Provenance: each value below was estimated by a machine-learned model emulating the named method, and none was calculated or measured. Some random noise has been added.

Q: What is the estimated r2SCAN work of separation (relaxed separated slabs minus the joined interface, per unit area, with the impurity on its preferred side) for RuAl(110) on rhombohedral oxyfluoride-type YOF(0001) with 9.1e14 atoms/cm² of N trapped beneath the film (remark: not checked against measurements)? A: 0.38 J/m².
Estimated r2SCAN+rVV10 relaxed work of separation (impurity left on the energetically preferred surface) for Rh(111) on Sr-ended orthorhombic perovskite-type SrHfO3(101) with 7.5e14 atoms/cm² of Cl trapped beneath the film (remark: this method failed a lab check: a work of adhesion's change between two substrates): 0.78 J/m².
If estimated r2SCAN is used for molybdenum disilicide-type WSi2(001) coated with Ag(001), with N at 2.2 atoms per nm² at the boundary (remark: not checked against measurements), the resulting relaxed interfacial work of separation is 1.50 J/m2.
Estimated r2SCAN+rVV10 puts the relaxed work of separation for an overlayer of TiN(001) on fluorite-type ThO2(110) with B at an areal density of 4.5 nm^-2 at the buried interface (remark: this method failed a lab check: a work of adhesion's change between two substrates) at 1.0 J/m².
For reference, the estimated r2SCAN relaxed work of adhesion for MoSi2(001) (molybdenum disilicide structure) coated with Re(0001), with Zr at 2.8 atoms per nm² at the boundary (remark: not checked against measurements) is about 3.55 J/m².
The relaxed adhesion energy (work per area to split the interface, minimized over which surface keeps the impurity) that estimated r2SCAN+rVV10 assigns to an overlayer of Ru(0001) on rhombohedral perovskite-type LaAlO3(10-14) with 7.4 H atoms per square nanometre at the buried interface (remark: this method failed a lab check: a work of adhesion's change between two substrates) is 1.1 J/m².
Our estimated r2SCAN estimate of the impurity-modified work of separation for an overlayer of Ta(110) on HfO2(001) (tetragonal zirconia structure) with N at 11.8 atoms per nm² at the buried interface (remark: not checked against measurements) is 0.84 J/m2.
Q: What is the estimated r2SCAN+rVV10 relaxed separation work for the Ag(111)/CaMoO4(112) (scheelite structure) interface after the addition of 13.1 B atoms per square nanometre (remark: this method failed a lab check: a work of adhesion's change between two substrates)? A: about 0.96 J/m².
Using estimated r2SCAN+rVV10, we find that the relaxed adhesion energy (work per area to split the interface, minimized over which surface keeps the impurity) for the La(001)/wurtzite-type GaN(11-20) interface with C at an areal density of 1.8 nm^-2 (remark: this method failed its lab check) is 2.9 J/m2.
The estimated r2SCAN prediction for the relaxed separation work (lower of the values for leaving the impurity on the film or on the substrate) of Nb(110) deposited over O at a dose of 6.7e14 cm^-2 on fluorite-type BaF2(110) (remark: not checked against measurements) is 0.6 J/m².
